Rough figures, taken from calculations and perturbed at random

Calculations on In on the Hf sublattice as a nearest neighbour of Y at a site normally held by Hf in monoclinic HfO2 with approximate HSE06 (remark: the host may rearrange around In_Hf–Y_Hf(0)) yield a ε(0/-2) referenced to the valence band edge of 1.5 eV.
Calculations on a vacancy of O next to a vacancy of O in zircon-type ZrSiO4 with approximate HSE06 yield an energy of the -2/-3 transition above the valence band top of 6 eV.
Calculations on the Cl-on-O substitution with one Sn atom in place of a host Ga atom as its nearest neighbour in β-Ga2O3 (C2/m) with approximate HSE06 (remark: at or just beyond a band edge in HSE06) yield a ε(+2/0) above the valence band maximum of 4.76 eV.
Calculations on the 1NN complex of the V_O defect with F substituting for O in baddeleyite (ZrO2) with approximate HSE06 yield a ε(+1/0) referenced to the valence band edge of 5.02 eV.
With approximate HSE06, we obtain for W on In's site next to interstitial O in InGaZnO4 (P2/m) (an ordered alloy) a +3/+1 thermodynamic level (from VBM) of 1.65 eV.
Calculations on the nearest-neighbour pair of Ca occupying one La site and substitutional Ca on the La site in rhombohedral LaAlO3 (R-3c) with approximate HSE06 yield a (0/-1) level measured from the valence band maximum of 0.48 eV.
Calculations on S on N's site next to a vacancy of N in wurtzite AlN with approximate HSE06 yield a transition level above valence band (0/-1) of 4.85 eV.
Calculations on the nearest-neighbour configuration of the Al_Hf substitutional defect and the Sc_Hf substitutional defect in Hf0.5Zr0.5O2 in hafnia's polar orthorhombic form, with Hf and Zr in alternate (001) planes with approximate HSE06 (remark: the host may rearrange around Al_Hf–Sc_Hf(+1); the host may rearrange around Al_Hf–Sc_Hf(0)) yield an energy of the +1/0 transition above the valence band top of 1.32 eV.
Calculations on the F_O-N_O complex in bixbyite Sc2O3 with approximate HSE06 (remark: the host may rearrange around F_O–N_O(+5)) yield a location of ε(+5/+3) above the valence band edge of 0.84 eV.
Calculations on the B_Si-Mg_Si complex in 4H-SiC with approximate HSE06 (remark: B_Si–Mg_Si can rearrange into a lower defect) yield a ε(-1/-2) referenced to the valence band edge of 0.87 eV.
Calculations on the Zn-on-Cu substitution and the Cl_O substitutional defect side by side in cuprite Cu2O with approximate HSE06 (remark: the host may rearrange around Cl_O–Zn_Cu(-1)) yield a transition level above valence band (0/-1) of 1.31 eV.
With approximate HSE06, we obtain for Ga on In's site next to a vacancy of In in bixbyite In2O3 (remark: Ga_In–v_In(+2) can rearrange into a lower defect; the host may rearrange around Ga_In–v_In(+2); the host may rearrange around Ga_In–v_In(+1)) a +2/+1 ionization level above the VBM of 0.4 eV.